the Ti-Cu compound TiCu₈ is characterized by an ML-estimated hardness of 4.56 GPa.
GeTl₂ is characterized by an ML-estimated Debye temperature of 122 K.
the Cd-Sn compound Cd₂Sn is characterized by an ML-estimated thermal conductivity of 34.1 W/(m K).
the barium sodium oxide Ba₈Na₆O₁₁ is characterized by an ML-estimated thermal expansion coefficient of 19 ppm/°C.